Surrogate-model predictions

Crystal, Space group, System, Theory, Remark, Result
"SiGe, ordered as zinc blende (the real alloy is random)", -, Ga on the Si sublattice next to one Ru atom in place of a host Ge atom, surrogate HSE06, -, binding energy of the -1 complex 0.34 eV
wurtzite GaN, -, Sc substituting for Ga and the Y-on-Ga substitution side by side, ML-predicted HSE06, -, binding energy (positive if they attract) (between neutral defects) 0 eV
monoclinic ZrO₂, -, pair made of the nitrogen interstitial and the vanadium interstitial, ML-predicted HSE06, shallow levels aren't counted, (1-/2-) CTL above the VBM 4.61 eV
TiC, Fm-3m, "Zr_C–V_C pair, rock-salt", ML-estimated r2SCAN, -, long-range migration barrier 4.7 eV
Si-I, -, interstitial Mn next to interstitial N, surrogate HSE06, shallow levels aren't counted, location of ε(+1/0) above the valence band edge 0.6 eV
zinc-blende CdTe, -, substitutional gallium on the tellurium sublattice paired with lithium at a cadmium site, surrogate HSE06, -, pair binding energy at total charge 0 0.55 eV
monoclinic HfO2, P21/c, first-neighbour pair formed by the Te-on-O substitution and one C atom in an interstitial position, ML-predicted HSE06, -, complex binding energy with E_F at the conduction band's bottom 0.66 eV
wurtzite AlN, P63mc, Cl on N's site next to O on N's site, ML-estimated HSE06, -, association energy for Cl_N(0) + O_N(+1) → Cl_N–O_N(+1) 1 eV